Neither calculated nor measured, every value below is a machine-learned model's estimate of what the named method would find. Some random noise has been added.

The short answer is that the ML-HSE06 defect-defect binding energy for a defect pair in HfO2 (P21/c) with one Se atom in place of a host O atom next to N occupying one O site (remark: all defects neutral) is 0.23 eV.
The neutral-pair binding energy (positive when the pair is more stable than its separate neutral parts) obtained with ML-HSE06 for the Co interstitial paired with substitutional Bi on the Te site at nearest-neighbour distance in zinc-blende CdTe is 1.61 eV.
For a complex of S substituting for N and interstitial B at nearest-neighbour separation in BN (F-43m), we find the ML-HSE06 pair binding energy (energy of the isolated neutral defects minus that of the neutral pair) to be about 0.31 eV.
Here the pairing energy (isolated neutral defects minus neutral pair, positive if bound) for an extra Sc atom on the monolayer and Ru on the Mo sublattice side by side in monolayer MoSe2 is given by ML-HSE06 as about 2.35 eV.
The ML-HSE06 prediction for the binding energy (neutral pair relative to its separate neutral parts, positive if bound) of an extra Ni atom between lattice sites and the Cu_Be substitutional defect side by side in wurtzite BeO is 7.04 eV.
Question: For InGaAs2 (P-4m2) containing a single Bi atom replacing In and the H interstitial as nearest neighbours, what is the neutral-pair binding energy (positive when the pair is more stable than its separate neutral parts) in ML-HSE06? Answer: 0.8 eV.
For an interstitial vanadium atom and the As-on-O substitution on neighbouring sites in hexagonal La2O3, we find the ML-HSE06 pair binding energy (neutral charge states, negative if unbound) to be about 3.8 eV.
Going by ML-HSE06, the defect-defect binding energy for one Fe atom in place of a host Zn atom with Li occupying one Zn site as its nearest neighbour in zinc-blende ZnS (remark: all defects neutral) should be 3.5 eV.
The pairing energy (isolated neutral defects minus neutral pair, positive if bound) obtained with ML-HSE06 for the nearest-neighbour configuration of one La atom in place of a host Ti atom and Si on the O sublattice in SrTiO3 is about 1.5 eV.
Next is the Co interstitial immediately neighbouring H occupying one S site in bulk 2H-WS2, where ML-HSE06 puts the defect-pair binding energy (all species neutral, positive for attraction) at about 0.5 eV.
As for a defect pair in GaN (P63mc) with an extra Na atom between lattice sites next to interstitial vanadium, the pair binding strength (energy by which the neutral pair lies below its separate neutral constituents) with ML-HSE06 comes out at about 1.3 eV.
In the ML-HSE06 description of a complex of a single Nb interstitial and the Si_Hf substitutional defect at nearest-neighbour separation in polar orthorhombic HfO2, the neutral-pair binding energy is about 3.5 eV.
Evaluating the defect-defect binding energy for substitutional C on the F site and Na substituting for Ca in adjacent positions in the fluorite CaF2 lattice (remark: all defects neutral) with ML-HSE06 gives 2.5 eV.
ML-HSE06 predicts the pair binding strength (energy by which the neutral pair lies below its separate neutral constituents) for the first-neighbour pair formed by substitutional Au on the Hf site and Ca on the Hf sublattice in polar orthorhombic HfO2 to be about 0.8 eV.
Turning to Mo substituting for B and an interstitial Sc atom in adjacent positions in the BN (F-43m) lattice, the ML-HSE06 binding energy (neutral pair relative to its separate neutral parts, positive if bound) amounts to 1.65 eV.
Turning to the Te_O substitutional defect in the first coordination shell of the Sb_La substitutional defect in hexagonal La2O3, the ML-HSE06 binding energy (drop in energy from two distant neutral defects to one neutral pair) amounts to 0.26 eV.
The ML-HSE06 number for the neutral-pair binding energy (positive when the pair is more stable than its separate neutral parts) of the nearest-neighbour configuration of a single Hf interstitial and Bi occupying one Ga site in wurtzite GaN is 0.6 eV.
For a complex of the Hf interstitial and C substituting for F at nearest-neighbour separation in CaF2 (Fm-3m), we find the ML-HSE06 defect binding energy (pair and separate parts all uncharged, positive means bound) to be about 6.2 eV.
